Ba₂Mg₂TiP₄ [Amm2], Ba-on-Mg antisite defect (Ba_Mg)
functional: ML-DD-RSH-CAM
remark: further charges may be stable
(+/0) level relative to the valence band maximum: 0.18 eV